Surrogate-model predictions for known or invented materials (not first-principles results)

largely disordered Al3Ir on amorphous HfSiO4
functional: ML-r2SCAN meta-GGA
remark: a learned potential made the glass
rigid work of separation: 1.8 J/m^2